According to ML-r2SCAN meta-GGA, Si₇₈N₁₇O₅ glass (2.220 g/cc) (remark: a learned potential made the glass) has a static dielectric constant of 14.1.
At the ML-r2SCAN meta-GGA level, amorphous Ta82Sn18 oxide (remark: a learned potential made the glass) shows a static dielectric constant of 17.8.
According to ML-r2SCAN meta-GGA, Te₄₉Ge₂₉Se₂₂ glass (remark: a learned potential made the glass) has a static dielectric constant of 18.6.
At the ML-r2SCAN meta-GGA level, amorphous Al51Te49 oxide (remark: a learned potential made the glass) shows a static dielectric constant of 12.4.
According to ML-r2SCAN meta-GGA, Al₂O₃-B₂O₃-SiO₂-TiO₂ glass (molar ratio 61.1:15.9:12.4:10.6) (remark: a learned potential made the glass) has a static dielectric constant of 7.8.
According to ML-r2SCAN meta-GGA, amorphous Sr69Ni31 oxide (remark: a learned potential made the glass) has a static dielectric constant of 13.3.
At the ML-r2SCAN meta-GGA level, amorphous Si29Ag22Te19Se30 (remark: a learned potential made the glass) shows a static dielectric constant of 14.9.
At the ML-r2SCAN meta-GGA level, SiO₂-B₂O₃-Na₂O glass (molar ratio 87:6.8:6.2) (remark: a learned potential made the glass) shows a static dielectric constant of 4.35.
At the ML-r2SCAN meta-GGA level, amorphous P31Si27Al25Ti17 oxide (remark: a learned potential made the glass) shows a static dielectric constant of 5.99.
At the ML-r2SCAN meta-GGA level, amorphous Sb42Ge7S40Se11 (remark: a learned potential made the glass) shows a static dielectric constant of 20.6.
At the ML-r2SCAN meta-GGA level, TeO₂-doped SiO₂ glass (16 mol% TeO₂) (remark: a learned potential made the glass) shows a static dielectric constant of 5.01.
At the ML-r2SCAN meta-GGA level, In₂O₃-SnO₂-WO₃ glass (molar ratio 37.9:48.3:13.8) (remark: a learned potential made the glass) shows a static dielectric constant of 16.1.
According to ML-r2SCAN meta-GGA, Ta₂O₅-Lu₂O₃-Al₂O₃ glass (molar ratio 59:33:8) (remark: a learned potential made the glass) has a static dielectric constant of 16.1.
According to ML-r2SCAN meta-GGA, Zn₀.₇Mg₀.₃O₀.₇₅N₀.₁₇ glass (remark: a learned potential made the glass) has a static dielectric constant of 11.7.
At the ML-r2SCAN meta-GGA level, Si₀.₇₄C₀.₁₁H₀.₁₅ glass (2.053 g/cc) (remark: a learned potential made the glass) shows a static dielectric constant of 14.2.
According to ML-r2SCAN meta-GGA, amorphous Ta76Bi24 oxide (remark: a learned potential made the glass) has a static dielectric constant of 22.1.
According to ML-r2SCAN meta-GGA, amorphous Ta45Co37Fe18 oxide (remark: a learned potential made the glass) has a static dielectric constant of 16.4.
According to ML-r2SCAN meta-GGA, In₂O₃-WO₃-Nb₂O₅ glass (molar ratio 54.6:31.9:13.4) (remark: a learned potential made the glass) has a static dielectric constant of 17.3.
At the ML-r2SCAN meta-GGA level, La₂O₃-HfO₂ glass (molar ratio 48.1:51.9) (remark: a learned potential made the glass) shows a static dielectric constant of 23.7.
At the ML-r2SCAN meta-GGA level, Sb₄₈S₃₂Mo₂₀ glass (remark: a learned potential made the glass) shows a static dielectric constant of 26.6.
At the ML-r2SCAN meta-GGA level, Si₀.₇₇La₀.₁₇Al₀.₀₆O₁.₃₉N₀.₃₃ glass (remark: a learned potential made the glass) shows a static dielectric constant of 8.3.
At the ML-r2SCAN meta-GGA level, GeO₂-ZrO₂-CaO glass (molar ratio 52:44:4) (remark: a learned potential made the glass) shows a static dielectric constant of 13.0.
According to ML-r2SCAN meta-GGA, Al₀.₅₅Hf₀.₄₅O₁.₂₁N₀.₃₄ glass (remark: a learned potential made the glass) has a static dielectric constant of 14.7.
At the ML-r2SCAN meta-GGA level, amorphous Ca71Hf29 oxide (remark: a learned potential made the glass) shows a static dielectric constant of 14.9.
According to ML-r2SCAN meta-GGA, amorphous La53Ti25Ba22 oxide (remark: a learned potential made the glass) has a static dielectric constant of 21.0.
According to ML-r2SCAN meta-GGA, Si₀.₅Al₀.₂₈Ca₀.₂₂O₁.₂₈N₀.₂₄ glass (remark: a learned potential made the glass) has a static dielectric constant of 7.9.
According to ML-r2SCAN meta-GGA, amorphous Ba45Mg37La18 oxide (remark: a learned potential made the glass) has a static dielectric constant of 17.0.
At the ML-r2SCAN meta-GGA level, MgO-La₂O₃ glass (molar ratio 74.2:25.8) (remark: a learned potential made the glass) shows a static dielectric constant of 18.3.
At the ML-r2SCAN meta-GGA level, SiO₂-TiO₂-Bi₂O₃ glass (molar ratio 45.2:41.8:13) (remark: a learned potential made the glass) shows a static dielectric constant of 14.0.
According to ML-r2SCAN meta-GGA, amorphous Hf39Fe33Y28 oxynitride with 11% N (remark: a learned potential made the glass) has a static dielectric constant of 19.3.
At the ML-r2SCAN meta-GGA level, Ga₂O₃-P₂O₅-La₂O₃-Al₂O₃ glass (molar ratio 82:6:6:6) (remark: a learned potential made the glass) shows a static dielectric constant of 11.3.
According to ML-r2SCAN meta-GGA, Ta₂O₅-La₂O₃-ZrO₂-SiO₂ glass (molar ratio 47.5:16.4:21.3:14.8) (remark: a learned potential made the glass) has a static dielectric constant of 18.5.